Learned estimates of DFT results for materials that may not exist (not simulated directly):

[ML-r²SCAN+rVV10] cubic GdBi3O6 (Pa-3): effective mass (holes) = 3.6 m0